Output of a DFT surrogate for real and hypothetical materials (not simulated directly):

ML-r²SCAN+rVV10 run on C6H8CaN2O8S2 (#2) finished: formation enthalpy = -0.85 eV atom⁻¹
ML-DFT-r2SCAN run on Sc2MnZnC (#123) finished: plasma energy ħω_p = 2.90 eV
ML-DFT-r2SCAN run on Ta6SiSb (#200) finished: incompressibility = 207 GPa
ML-r²SCAN+rVV10 with HSE06 band edges run on Al (111)/cubic C (111) (remark: this method failed a lab check) finished: n-type SBH = 4.23 eV
ML-r²SCAN with hybrid band edges run on film of a-In0.7B0.3O1.09P0.27 on GaN (remark: a learned potential made the glass; this method failed a lab check) finished: conduction-edge offset (In0.7B0.3O1.09P0.27 relative to GaN) = 0.10 eV
ML-DFT-r2SCAN run on CuAs4O11(20-1) surface (#8), from the bulk band edges finished: ionization energy = 8.45 eV
ML-DFT-r2SCAN run on CuRhO2(01-12) surface (#166) finished: N adsorption energy (r2SCAN) = 1.31 eV
ML-r²SCAN+rVV10 run on Ir (111) on C-terminated Ti3AlC (111) (remark: this method failed a lab check) finished: reversible work per unit area to separate the interface into two free surfaces = 5.46 J/m2
ML-r²SCAN and r²SCAN+rVV10 run on C6H12O2SnSe2 (#36) finished: static relative permittivity = 5.05
ML-r²SCAN+rVV10 run on amorphous In0.41Ga0.26Sn0.2Zn0.13O1.535 (remark: a learned potential made the glass) finished: volumetric mass density = 6.33 g/cc
ML-r²SCAN with hybrid band edges run on film of a-La0.9Zn0.1O1.45 on 4H-SiC (remark: a learned potential made the glass; this method failed a lab check) finished: conduction-edge offset (La0.9Zn0.1O1.45 relative to 4H-SiC) = 0.03 eV
ML-DFT-r2SCAN run on ZnNiAl (#11) finished: predicted Eg = 0.00 eV